Machine-learning estimates, not calculations

Compound  Functional  Remark  Work of separation [J/m²]
interface between Pd(001) and β-NaFeO2-structured LiGaO$_{2}$(100)  ML-r2SCAN+rVV10  this method failed a lab check: a work of adhesion's change between two substrates  1.81
interface between La(111) and lithium metasilicate-structured Li$_{2}$SiO$_{3}$(100)  ML-r2SCAN+rVV10  this method failed a lab check: a work of adhesion's change between two substrates  0.69
orthorhombic BeSiN$_{2}$(100) deposited on ilmenite-type CaSnO$_{3}$(0001)  ML-r2SCAN+rVV10  -  2.17
fcc Pt(110) deposited on cubic Co$_{2}$MnSi(211)  ML-r2SCAN+rVV10  -  5.02
A15 Nb$_{3}$Au(110) deposited on cubic VH$_{2}$(111)  ML-r2SCAN+rVV10  -  3.69
tetragonal TaAs(101) deposited on rhombohedral NaRhO$_{2}$(0001)  ML-r2SCAN+rVV10  this method failed a lab check: work of separation  1.07
interface between Al(111) and TiAl-terminated antiperovskite-structured Ti$_{3}$AlC(001)  ML-r2SCAN+rVV10  this method has passed no lab check, and failed one on pairs that react  2.44
tetragonal CsAgO(110) deposited on trigonal Sm$_{2}$O$_{2}$Se(01$\bar{1}$1)  ML-r2SCAN+rVV10  -  0.54
Fm-3m Pd(110) on Pm-3m TiRu(110)  ML-r2SCAN+rVV10  -  4.77
Pm-3m CoAl(111) on P63mc CdS(0001)A  ML-r2SCAN+rVV10  this method failed a lab check: work of separation  2.11
hexagonal Ru(10$\bar{1}$1) deposited on hexagonal Sr(10$\bar{1}$0)  ML-r2SCAN+rVV10  -  2.56
Fm-3m Au(100) on Pnna SnWO4(010)  ML-r2SCAN+rVV10  this method failed a lab check: work of separation  0.86